ML-HSE06+SOC predicts that the MgSe0.5S0.5–GaAs heterointerface grown on InP(001) (remark: this method failed a lab check) has a valence band offset Ev(first layer) − Ev(second layer) of -2.10 eV.